Values estimated by a neural network for possibly hypothetical materials (not calculations):

We ran ML-r²SCAN on monoclinic Ti$_4$MoC$_4$ (C2/m) and found that its E$_f$ is -0.83 eV/atom.
We ran ML-r²SCAN+rVV10 with HSE06 band edges on monolayer BiOCl on In(101) (remark: this method failed a lab check) and found that its n-type SBH is -0.31 eV.
When orthorhombic Cs$_2$CdSn(041) (Cmcm) is calculated with ML-r²SCAN, the IP is 1.89 eV.
When In0.125Ga0.875As/In0.125Al0.1875Ga0.6875As on Ge(110) is calculated with ML-HSE06 with spin–orbit coupling (remark: this method failed a lab check), the E$_v$(first layer) - E$_v$(second layer) is 0.11 eV.
When the AuPd/a-ZrO$_2$ interface is calculated with ML-r²SCAN (remark: a learned potential made the glass; this method failed a lab check), the effective workfunction Φ$_{eff}$ is 4.97 eV.
We ran ML-r²SCAN+rVV10 with HSE06 band edges on $\mathrm{N_{O}}$ in monoclinic C$_{16}$H$_6$O$_8$Pb$_2$ (C2/m) (remark: further charges may be stable) and found that its (+/0) level relative to the valence band maximum is 0.41 eV.
We ran ML-r²SCAN+rVV10 on hexagonal Mg$_2$Bi (P6$_3$/mmc) and found that its estimated bandgap energy is 0.00 eV.
We ran ML-r²SCAN on orthorhombic Y$_{14}$Zr$_6$Cd$_7$Co$_{23}$Pb$_{21}$ (Cmmm) and found that its shear modulus G is 44.0 GPa.
We ran ML-r²SCAN+rVV10 on V(110) in contact with Ti-terminated Ti$_3$SiC$_2$(0001) (312 MAX type) (remark: this method failed a lab check) and found that its reversible work per unit area to separate the interface into two free surfaces is 4.68 J m-2.
When CsSn26S26F (R3m) is calculated with ML-HSEsol, the E$_f$ is -0.48 eV/atom.
When the (1-20) surface of Cs2KLa3V6O21 (P-1) is calculated with ML-r²SCAN, the IP is 6.69 eV.
When rhombohedral K$_3$Tl$_3$PbBr$_8$ (R$\bar{3}$m) is calculated with ML-r²SCAN, the isotope-pure κ$_{ph}$ at room temperature, averaged over directions (BTE, r2SCAN) is 0.36 W m-1 K-1.